A machine-learned model estimated all of the following values to approximate the stated functional; they are not calculations or measurements. Some random noise has been added.

The estimated DFT (r2SCAN) value of the segregation energy per dopant atom for an extra copper atom between lattice sites placed at the a-Y2O3-on-SiGe (001) interface (remark: an idealized interface; a learned potential made the glass) is -0.7 eV.
The pairing energy (isolated defects minus complex) for neutral pair from neutral constituents for the sulfur–niobium complex (S_N–Nb_Ga) in wurtzite GaN, according to estimated hybrid DFT (HSE06), is -0.2 eV.
With the estimated DFT (r2SCAN) functional, the interfacial segregation energy for zinc substituting for Si placed at the W-on-Si (110) interface (remark: an idealized interface) works out to -1.5 eV.
Result for a complex of Bi incorporated on the O sublattice and Ge incorporated on the Al sublattice in rhombohedral perovskite AlLaO₃, estimated hybrid DFT (HSE06) level, Eb (neutral defects, isolated defects minus complex): 2.85 eV.
Estimated hybrid DFT (HSE06) puts the total cluster binding energy for a monovacancy with one C and three As substituted in its first shell in silicon (Si) (remark: all defects neutral) at 6.00 eV.
Within the estimated DFT (r2SCAN) approximation, the solute segregation energy (energy with the dopant at its preferred interface site less that with it in the semiconductor) for an interstitial boron atom at an interface site in the Ta2Si/Si (001) stack (remark: an idealized interface) takes the value -3.4 eV.
If estimated hybrid DFT (HSE06) is used for a vacancy of Ge next to interstitial Li in zinc-blende SiGe (F-43m, an ordered alloy), the resulting binding energy (positive if they attract) (between neutral defects) is 1.0 eV.
When Zn on Ga's site next to interstitial Li in β-Ga2O3 (C2/m) is treated with estimated hybrid DFT (HSE06), the binding energy (positive if they attract) (between neutral defects) is about 4.3 eV.
